All results below come from a machine-learned surrogate that estimates what the named method would give; none is a calculation or measurement. Some random noise has been added.

Applied to the Co_i defect located at the Si(111)/V3Sn (relaxed from COD 1540204) boundary (remark: an idealized interface), ML-predicted r2SCAN gives the bulk-to-interface transfer energy (dopant energy at the best interface site minus that in the semiconductor) as -2.37 eV.
For a system consisting of a single As atom replacing Si at the plane of contact between Be5Au and Si(001) (remark: an idealized interface), the ML-predicted r2SCAN interface segregation energy (referenced to the dopant inside the semiconductor, negative if the best interface site attracts it) is -0.6 eV.
Based on ML-predicted r2SCAN, the dopant segregation energy for a single B interstitial sitting between the NbB (relaxed from COD 1511254) film and the Ge(111) surface (remark: an idealized interface) is estimated at -3.5 eV.
For Al on a host lattice site at an interface site in the Eu/Si(001) stack (remark: an idealized interface), ML-predicted r2SCAN gives the dopant segregation energy as about -1.3 eV.
The ML-predicted r2SCAN value of the solute segregation energy (energy with the dopant at its preferred interface site less that with it in the semiconductor) for N substituting for Si at the junction of WSi2 (MoSi2 type) and SiGe(001) (remark: an idealized interface) is about -1.1 eV.
